Surrogate-model predictions

Formula, Theory, Remark, Ideal work of separation [J/m²]
SiS2(010) [Ibam]/PbTiO3(100) [Pm-3m], ML-predicted r²SCAN+rVV10, -, 0.51
Li(110)/NbSi2(11−21) (C40 type) interface, ML-predicted r²SCAN+rVV10, "this method has passed no lab check, and failed one on pairs that react", 2.16
Cu(111)/YSi(010) (CrB type) interface, ML-predicted r²SCAN+rVV10, "this method has passed no lab check, and failed one on pairs that react", 2.33
CuAu(110) [P4/mmm]/Sm2O2Te(103) [I4/mmm], ML-predicted r²SCAN+rVV10, this method failed a lab check: work of separation, 1.23
ZrOS(110) [P213]/KTaO3(110) [Pm-3m], ML-predicted r²SCAN+rVV10, -, 1.36
IrO2(110) [P42/mnm]/Cd(0001) [P63/mmc], ML-predicted r²SCAN+rVV10, -, 1.7
YSi2(11-20) [P6/mmm]/CaAgP(10-10) [P-62m], ML-predicted r²SCAN+rVV10, this method failed a lab check: work of separation, 1.95
YZn(110) [Pm-3m]/Pd2Ge(10-10) [P-62m], ML-predicted r²SCAN+rVV10, -, 3.2
SrN2O6(100) [Pa-3]/TmOI(001) [P4/nmm], ML-predicted r²SCAN+rVV10, -, 0.16
Cd(10-10) [P63/mmc]/Ta3S2(010) [Aem2], ML-predicted r²SCAN+rVV10, -, 0.51
MoP(10-10) [P-6m2]/Pb(100) [Fm-3m], ML-predicted r²SCAN+rVV10, -, 1.28
Sr(10-11) [P63/mmc]/Cs(110) [Im-3m], ML-predicted r²SCAN+rVV10, -, 0.32
R-3m Cs2O(0001) on F-43m InP(111)A, ML-predicted r²SCAN+rVV10, -, 0.43
Mo3Te4(11-20) [R-3]/Hf(0001) [P63/mmc], ML-predicted r²SCAN+rVV10, -, 2.22
TiO(001) [C2/m]/Rh(111) [Fm-3m], ML-predicted r²SCAN+rVV10, -, 3.79
SiC2N4(100) [Pn-3m]/Li2Te(110) [Fm-3m], ML-predicted r²SCAN+rVV10, -, 1.19
NbN(100) [Fm-3m]/NaYS2(10-11) [R-3m], ML-predicted r²SCAN+rVV10, this method failed a lab check: work of separation, 0.61
Yb(100) [Fm-3m]/ScSb(100) [Fm-3m], ML-predicted r²SCAN+rVV10, -, 1.47
I4/mmm Ca4As2O(001) on I23 Bi12SiO20(100), ML-predicted r²SCAN+rVV10, -, 1.43
Co2Al9(001) [P21/c]/RuAl(100) [Pm-3m], ML-predicted r²SCAN+rVV10, -, 6.56
Pm-3m PdCu3(110) on Cmc21 Bi2GeO5(100), ML-predicted r²SCAN+rVV10, this method failed a lab check: work of separation, 1.4
Bi(0001) [R-3m]/Be2C(111) [Fm-3m], ML-predicted r²SCAN+rVV10, this method failed a lab check: work of separation, 0.39
MnAs(10-10) [P63/mmc]/TiAl3(001) [I4/mmm], ML-predicted r²SCAN+rVV10, -, 2.31
Tl(10-11) [P63/mmc]/Ba2ZnN2(110) [I4/mmm], ML-predicted r²SCAN+rVV10, this method failed a lab check: work of separation, 0.72
Ag(100) [Fm-3m]/Mg(0001) [P63/mmc], ML-predicted r²SCAN+rVV10, -, 1.87
Hf3AlN(001) [Cmcm]/Cu6Sn5(110) [C2/c], ML-predicted r²SCAN+rVV10, -, 2.58
NbIr(101) [P4/mmm]/Nb5Si3(101) [I4/mcm], ML-predicted r²SCAN+rVV10, -, 4.6
Cmcm CrB(010) on Fm-3m LaH2(111), ML-predicted r²SCAN+rVV10, -, 2.24
FePt(101) [P4/mmm]/ZnF2(101) [P42/mnm], ML-predicted r²SCAN+rVV10, this method failed a lab check: work of separation, 1.49
La(001)/ZrO2(111) (baddeleyite structure) interface, ML-predicted r²SCAN+rVV10, this method failed a lab check: a work of adhesion's change between two substrates, 1.42
R-3m LiPb(10-11) on P63/mmc NiSb(0001), ML-predicted r²SCAN+rVV10, -, 2.27
LaMg3(100) [Fm-3m]/Y4C5(010) [Pbam], ML-predicted r²SCAN+rVV10, -, 2